Q: What does ML-r²SCAN give for Hg5Ho8Zn4O21 (#87)?
A: The m*h,∥c is 1.90 m_e.

Task: estimate the ML-r²SCAN result for HfSnO4 (#164).
Answer: Fröhlich α (holes) 3.8

Q: What does ML-r²SCAN give for Ce2Te3 (#62)?
A: The calculated density is 6.58 g/cm3.

Q: What does ML-r²SCAN give for LaAgHg4Ir2 (R-3m)?
A: The ε2^inter(1.5 eV) is 26.1.